# Machine-learning estimates (not calculations)

A neutral vacancy on the bromine sublattice in TlYSnBr6 (P-31c) (Br-rich limit) was studied in ML-r2SCAN+rVV10, where its formation enthalpy equals 3.41 eV. Rb2HgSnBr6 (R-3) was studied in ML-r2SCAN+rVV10, where its electron effective mass m* equals 0.30 m₀. Sr6P2SO14 (P2_1/c) was studied in ML-HSE06, where its predicted E_gap equals 6.27 eV. P2H6C5N2O2 (P-1) was studied in ML-HSE06, where its predicted E_gap equals 4.89 eV. Na2HfTeO6 (P2_1/c) was studied in ML-r²SCAN, where its static dielectric constant equals 17.6. Within ML-r2SCAN+rVV10, amorphous La51B49 oxide (remark: a learned potential made the glass) is found to have a formation energy per atom of -3.30 eV per atom. Within ML-r²SCAN, Li2ScHf4Se8 (C2/m) is found to have a formation enthalpy of -1.54 eV per atom. Within ML-r2SCAN+rVV10, a-Nb20Si5.9Y4.9O69.2 (remark: a learned potential made the glass) is found to have an elastic modulus (E) of 72 GPa. a-La16.5Si15Sr6.9O61.6 was studied in ML-r²SCAN (remark: a learned potential made the glass), where its formation energy per atom equals -3.39 eV per atom. Within ML-HSE06 on a learned potential's paths, O migration by the vacancy mechanism in BiP5O14 (Pnma) (charge: 2, path: the easiest) is found to have a diffusion barrier of 0.82 eV. A (331) slab of L21 Ru2CrSi was studied in ML-r²SCAN, where its surface energy γ equals 2.94 J/m^2. Within ML-r²SCAN, a (111) slab of Al3InO6 (Ia-3) is found to have a VBM depth below vacuum of 6.72 eV. Within ML-r²SCAN, a crystalline Zr3Nb/ZrO2 stack (remark: a learned potential made the glass) is found to have an unrelaxed W_sep of 4.27 J/m^2. Within ML-r2SCAN+rVV10, CuVP2S6 (P1) is found to have a valence-band hole effective mass of 3.02 m₀. BaLaAgTeSe2 (Cmcm) was studied in ML-r2SCAN and r2SCAN+rVV10, where its electronic dielectric constant equals 6.58. a film of InAs (110) on CuAlS2 (101) was studied in ML-r2SCAN+rVV10 with HSE06 band edges, where its barrier height for holes going from InAs to CuAlS2 equals 0.72 eV.